(100) monoclinic Cs₄TeS₅ surface (space group P2₁/m), from the bulk band edges; ML-hybrid DFT (HSE06); ionization potential: 4.17 eV
(110) cubic UNiZn₂O₆ surface (space group Fm-3m); ML-r2SCAN+U; ionization potential: 6.32 eV
(3-1-21) rhombohedral Nb₃Ta₂ZrSe₉ surface (space group R3); ML-DFT (r2SCAN); work function: 4.47 eV
orthorhombic Bi₂BaO₄ (space group Pnma); ML-DFT (r2SCAN); static permittivity: 27.1
YZn4Ge2 (space group P63/mmc), (10-11) surface; ML-DFT (PBEsol); surface energy: 0.91 J/m²
amorphous Se53Y32Al15 oxide; ML-DFT (r2SCAN) (remark: a learned potential made the glass); formation energy: -2.39 eV/atom
cubic IrFeCa₂ (space group Fm-3m); ML-DFT (PBEsol); shear modulus: 26.8 GPa
YCrS3 (space group R-3); ML-DFT (r2SCAN) (remark: without LO-TO splitting); top optical phonon: 349 cm⁻¹
monoclinic RhLaGe (space group P2₁/c); ML-DFT (r2SCAN); energy of formation: -0.99 eV per atom
tetragonal Sn₂Te (space group I4/mmm); ML-DFT (r2SCAN); plasma energy in r2SCAN: 5.59 eV
(114) tetragonal Al₂InV surface (space group I4/mmm); ML-RPBE; adsorption energy of H by RPBE: -0.24 eV
amorphous Ti₀.₅₄Nb₀.₄₆O₂.₂₃; ML-r2SCAN with HSE06's shift (remark: a learned potential made the glass; this method failed a lab check); predicted Tauc gap: 4.06 eV
rhombohedral Al₃GaCa₂ (space group R-3m); ML-DFT (r2SCAN) (remark: without LO-TO splitting); top optical phonon: 317 cm⁻¹
monolayer arsenene on NiSi2(111); ML-r2SCAN+rVV10 with HSE06 band edges (remark: this method failed a lab check); electron barrier: 0.75 eV
(131) orthorhombic Cd₁₅Rb₄Cs₂As₁₂ surface (space group Cmcm); ML-DFT (r2SCAN); ionization potential: 3.58 eV
P63mc InN(11-20) on Pna21 CdP2(100); ML-r2SCAN+rVV10 (remark: this method failed a lab check); work of separation: 1.17 J/m²
BL TaRuTe₄; ML-r2SCAN+rVV10 (remark: this method failed a lab check); work of separation: 0.365 J/m²
a-HfSiO₄ with a crystalline Pb₃MoN₄ overlayer; ML-DFT (r2SCAN) (remark: a learned potential made the glass; this method failed a lab check); effective work function: 4.27 eV
monoclinic Hf₅CaO₁₁ (space group P2₁/c), Hfᵢ center; ML-r2SCAN with HSE06 band edges (remark: further charges may be stable); transition level above valence band (+1/0): 4.93 eV
(001) orthorhombic GaNb₂Ba surface (space group Pmmn); ML-r2SCAN+rVV10; work function: 2.33 eV
Co(0001) on PtCoO2(01−12) (delafossite structure); ML-r2SCAN+rVV10 (remark: this method failed a lab check); work of separation: 2.72 J/m²
Ti2Pd2GaBi (space group I-42d); ML-DFT (r2SCAN); static permittivity: 29.0
monolayer HfS2 on Ni(100); ML-r2SCAN+rVV10; unrelaxed work of separation: 1.76 J/m²
tetragonal Zr₃Sc₆Ga₂B₄Rh₁₅ (space group P4/mbm); ML-DFT (r2SCAN); bulk modulus: 196 GPa
amorphous La₀.₄₃Si₀.₂₇Sr₀.₂Y₀.₁O₁.₅₃₅; ML-DFT (r2SCAN) (remark: a learned potential made the glass); predicted gap with tail states: 4.15 eV
orthorhombic ZnNiCu (space group Cmcm); ML-r2SCAN, quasi-harmonic to first order; mean linear thermal expansion at 300 K by r2SCAN: 15.1 10⁻⁶/K
(31-1) monoclinic Tl₂Li₂SeS₃ surface (space group C2), from the bulk band edges; ML-hybrid DFT (HSE06); ionization potential: 6.51 eV
HfRuGe (space group P-62m); ML-r2SCAN, quasi-harmonic to first order; mean linear thermal expansion at 300 K by r2SCAN: 8.1 10⁻⁶/K
hexagonal Ti₃YN₂ (space group P6₃/mmc), v_{N}⁰ center, N-rich; ML-DFT (r2SCAN); defect formation energy: 4.23 eV
hexagonal CaLaSi (space group P6₃/mmc), v_{Ca}⁰ center, Ca-rich; ML-DFT (r2SCAN); defect formation energy: 0.72 eV
Cd3Na3S (space group P21/m); ML-DFT (r2SCAN); predicted band gap: 0.00 eV
crystalline TiWC2 on amorphous ZrO2; ML-DFT (r2SCAN) (remark: a learned potential made the glass; this method failed a lab check); effective work function: 4.11 eV